ML estimates for possibly hypothetical materials (not calculations).

When In₂Cu₆O in P3̄m1, no. 164 is calculated with ML-r2SCAN, the energy gain of the FM state over the most stable alternative spin configuration is -2 meV per magnetic atom.